A fitted model's guesses for real and hypothetical materials

When a hexagonal La(0001)/tetragonal KAlF4(001) stack is calculated with ML-r2SCAN+rVV10 with HSE06 band edges (remark: this method failed a lab check), the Schottky barrier to the conduction band is 3.09 eV. We ran ML-r2SCAN+rVV10 with HSE06 band edges on an orthorhombic Ru2Si(100)/cubic MnS(100) stack (remark: this method failed a lab check) and found that its Schottky barrier to the conduction band is 1.54 eV. When a MAX-phase Zr2InN(0001)/CaAu2O4(110) [I41/a] stack is calculated with ML-r2SCAN+rVV10 with HSE06 band edges (remark: this method failed a lab check), the Schottky barrier to the conduction band is 1.17 eV. When Fm-3m Ag(110) on I-42d CdSnP2(110) is calculated with ML-r2SCAN+rVV10 with HSE06 band edges (remark: this method failed a lab check), the Schottky barrier to the conduction band is 0.45 eV. We ran ML-r2SCAN+rVV10 with HSE06 band edges on P63/mmc Be(0001) on R-3m Sb2Te3(0001) (remark: this method failed a lab check) and found that its Schottky barrier to the conduction band is 0.06 eV. We ran ML-r2SCAN+rVV10 with HSE06 band edges on a tetragonal TiAlN2(001) [rock salt (100)]/tetragonal Ba4Sb2O(001) stack (remark: this method failed a lab check) and found that its Schottky barrier to the conduction band is -0.22 eV. We ran ML-r2SCAN+rVV10 with HSE06 band edges on a cubic YZn(111)/trigonal BaMg2Bi2(0001) stack (remark: this method failed a lab check) and found that its Schottky barrier to the conduction band is 0.30 eV. We ran ML-r2SCAN+rVV10 with HSE06 band edges on a body-centered tetragonal In(101)/tetragonal CuGaS2(101) stack (remark: this method failed a lab check) and found that its Schottky barrier to the conduction band is 1.13 eV. We ran ML-r2SCAN+rVV10 with HSE06 band edges on a cubic Nb3Sn(110)/zircon-type ZrSiO4(110) stack (remark: this method failed a lab check) and found that its Schottky barrier to the conduction band is 1.42 eV. When a β-Mo2N(001)/cubic MnO(100) stack is calculated with ML-r2SCAN+rVV10 with HSE06 band edges (remark: this method failed a lab check), the Schottky barrier to the conduction band is 0.82 eV. When Pmmn Cu3Sn(100) on C2/c LiTa3O8(110) is calculated with ML-r2SCAN+rVV10 with HSE06 band edges (remark: this method failed a lab check), the Schottky barrier to the conduction band is 0.54 eV. We ran ML-r2SCAN+rVV10 with HSE06 band edges on a tetragonal Y2BiO2(001)/monoclinic Al2O3(100) stack (remark: this method failed a lab check) and found that its Schottky barrier to the conduction band is 1.79 eV. When a cubic La(111)/cubic Rb2S(111) stack, fit 2 is calculated with ML-r2SCAN+rVV10 with HSE06 band edges (remark: this method failed a lab check), the Schottky barrier to the conduction band is 0.10 eV. When a trigonal Ti2O(0001)/hexagonal BaAgSb(10-12) stack is calculated with ML-r2SCAN+rVV10 with HSE06 band edges (remark: this method failed a lab check), the Schottky barrier to the conduction band is 0.28 eV. When a hexagonal Mg(0001)/rhombohedral GeSb2Te4(0001) stack is calculated with ML-r2SCAN+rVV10 with HSE06 band edges (remark: this method failed a lab check), the Schottky barrier to the conduction band is -0.17 eV. We ran ML-r2SCAN+rVV10 with HSE06 band edges on a CaCu5-type ThIr5(11-21)/α-SnWO4(100) stack (remark: this method failed a lab check) and found that its Schottky barrier to the conduction band is 0.27 eV. When a fcc Au(111)/rhombohedral Ca2PI(10-14) stack is calculated with ML-r2SCAN+rVV10 with HSE06 band edges (remark: this method failed a lab check), the Schottky barrier to the conduction band is 1.17 eV. When a hexagonal V2AlC(10-10)/hexagonal CaAgP(10-10) stack is calculated with ML-r2SCAN+rVV10 with HSE06 band edges (remark: this method failed a lab check), the Schottky barrier to the conduction band is 0.05 eV. We ran ML-r2SCAN+rVV10 with HSE06 band edges on a fcc Pt(100)/defect chalcopyrite ZnAl2Se4(100) stack (remark: this method failed a lab check) and found that its Schottky barrier to the conduction band is 2.10 eV. When a cubic FeNi3(110)/zinc-blende BeTe(110) stack is calculated with ML-r2SCAN+rVV10 with HSE06 band edges (remark: this method failed a lab check), the Schottky barrier to the conduction band is 1.44 eV. When Fm-3m La(110) on Cm AlGa3N4(010) [wurtzite (11-20)] is calculated with ML-r2SCAN+rVV10 with HSE06 band edges (remark: this method failed a lab check), the Schottky barrier to the conduction band is 1.39 eV. When a trigonal ZrTe2(0001)/tetragonal YPO4(100) stack is calculated with ML-r2SCAN+rVV10 with HSE06 band edges (remark: this method failed a lab check), the Schottky barrier to the conduction band is 4.22 eV. When a tetragonal Pd4Se(100)/rhombohedral LaAlO3(10-14) stack, fit 2 is calculated with ML-r2SCAN+rVV10 with HSE06 band edges (remark: this method failed a lab check), the Schottky barrier to the conduction band is 2.08 eV. When a fcc Au(111)/orthorhombic BaZnOS(110) stack, fit 3 is calculated with ML-r2SCAN+rVV10 with HSE06 band edges (remark: this method failed a lab check), the Schottky barrier to the conduction band is 2.45 eV. When a tetragonal TiAl3(001)/cubic Cu3TaSe4(110) stack is calculated with ML-r2SCAN+rVV10 with HSE06 band edges (remark: this method failed a lab check), the Schottky barrier to the conduction band is 0.93 eV. We ran ML-r2SCAN+rVV10 with HSE06 band edges on a fcc Al(100)/hexagonal perovskite Ba5Nb4O15(0001) stack (remark: this method failed a lab check) and found that its Schottky barrier to the conduction band is 0.47 eV. We ran ML-r2SCAN+rVV10 with HSE06 band edges on an orthorhombic Mo2C(010)/fluorite CaF2(111) stack, fit 2 (remark: this method failed a lab check) and found that its Schottky barrier to the conduction band is 2.86 eV. We ran ML-r2SCAN+rVV10 with HSE06 band edges on a bcc W(110)/rhombohedral Ba3As2O8(01-12) stack (remark: this method failed a lab check) and found that its Schottky barrier to the conduction band is 1.85 eV. When a fcc Al(111)/half-Heusler DyNiSb(110) stack is calculated with ML-r2SCAN+rVV10 with HSE06 band edges (remark: this method failed a lab check; 4f levels left out), the Schottky barrier to the conduction band is 0.11 eV. When a tetragonal Ni2B(110)/kesterite Cu2ZnSnS4(001) stack is calculated with ML-r2SCAN+rVV10 with HSE06 band edges (remark: this method failed a lab check), the Schottky barrier to the conduction band is 0.48 eV. When a rhombohedral Ti8C5(01-15)/cubic LaN(100) stack is calculated with ML-r2SCAN+rVV10 with HSE06 band edges (remark: this method failed a lab check), the Schottky barrier to the conduction band is -0.56 eV. When a WC-type MoP(10-10)/orthorhombic LaVO4(010) stack is calculated with ML-r2SCAN+rVV10 with HSE06 band edges (remark: this method failed a lab check), the Schottky barrier to the conduction band is 1.02 eV.